# A fitted model's guesses for possibly hypothetical materials (not first-principles results)

| Crystal | Space group | System | Functional | Remark | Result |
|---|---|---|---|---|---|
| W5Ir2B14 | P21/m | (101) surface | ML-RPBE | - | ΔE_ads(OH) at the RPBE level -0.8 eV |
| R-3 La4Ti3O12(10-14) on R3c BiAlO3(11-20) | - | - | ML-r2SCAN+rVV10 with HSE06 band edges | - | barrier height for holes going from La4Ti3O12 to BiAlO3 -0.3 eV |
| Ti2ON | P4/mmm | - | ML-r2SCAN | - | orientation-averaged linear expansion coefficient α(300 K) 8 ppm/K |
| CaMg4SO4 | I-4 | - | ML-r2SCAN+rVV10 | - | me* 0.4 mₑ |
| ZrSnSe4 | Cmc21 | - | ML-r2SCAN+rVV10 | - | me* 0.6 mₑ |
| a-Si0.52Sc0.32Sr0.16O0.624N0.704 | - | - | ML-r2SCAN+rVV10 | a learned potential made the glass | ρ 3.4 g/cc |
| Sc3ZrS6 | R-3m | - | ML-HSE06 | - | estimated VBM–CBM gap 0.0 eV |
| GaN(0001) with a Mn5Si3 overlayer | - | - | ML-r2SCAN with HSE06 band edges | this method failed a lab check | Schottky barrier to the conduction band 0.8 eV |
| Ir | Pm-3n | dilute Sb solute | ML-r2SCAN | - | heat of solution ΔH_sol from the pure element 1.3 eV |
| Mo3Al2N2 (0001) | P-6m2 | - | ML-r2SCAN | - | work function φ 4.5 eV |
| Mg2YCu2CoO7 | Pm | - | ML-r2SCAN+U | - | effective mass (holes) 1.3 mₑ |
| Ti2S3 (10-1) | P2_1/m | - | an ML model of the study of adsorption in HSE06+D4 (starting from r2SCAN's structures) | - | HSE06-D4 Ead of N 0.5 eV |
| Hf2Fe7 (111) | Fmmm | - | ML-r2SCAN | - | surface formation energy 2.5 J m⁻² |
| Hf4NiP | I422 | - | ML-r2SCAN | - | modulus of elasticity in shear 56 GPa |
| Cs2Y2NpSe6 | C2/m | - | ML-r2SCAN+rVV10 | - | static dielectric constant κ 11 |
| Fe | Fm-3m | isolated Ti solute atom | ML-r2SCAN | - | heat of solution ΔH_sol from the pure element -0.5 eV |
| Hf5V32OsRu35W7 | P4/mmm | - | ML-r2SCAN | - | ħω_p 3.7 eV |
| a-Si0.68Ta0.28Y0.04O0.788N0.888 | - | - | ML-r2SCAN | a learned potential made the glass | dielectric constant κ (static) 11 |
| Sb(0001) on WO3(001) (monoclinic tungsten trioxide structure) | - | - | ML-r2SCAN+rVV10 | this method failed a lab check | work of separation 0.4 J m⁻² |
| MgMn3F8 (001) | P4_2/mnm | from the bulk band edges | ML-HSE06 | - | IP 6.8 eV |
| Lu2O2S | Pm | - | ML-HSE06 | - | estimated VBM–CBM gap 4.1 eV |
| MgGeN2 | Pna2_1 | Ag-on-Mg substitution | ML-HSE06 | further charges may be stable | E(0/-) - E_VBM 1.6 eV |
| a-(Ga2O3)0.376(Al2O3)0.224(MgO)0.4 | - | - | ML-r2SCAN+rVV10 | a learned potential made the glass | formation energy relative to the pure elements -2.5 eV per atom |
| η-Ti4Zn2N (100) | - | - | ML-r2SCAN+rVV10 | - | work function φ 4.0 eV |